Estimated by a model fitted to DFT

crystal & symmetry & case & theory & remark & result \\
\hline
α-alumina & - & complex of the F interstitial and Ca substituting for Al & ML-predicted HSE06 & shallow levels aren't counted & (+1/0) CTL above the VBM 0.57 eV \\
β-gallium oxide & C2/m, no. 12 & complex of the O self-interstitial and Ag substituting for Ga & ML-HSE06 & shallow levels aren't counted & (0/-1) CTL above the VBM 1.75 eV \\
monoclinic HfO2 & P21/c & Fe on Hf's site next to interstitial Mn & ML-HSE06 & shallow levels aren't counted & (+4/+3) CTL above the VBM 0.58 eV \\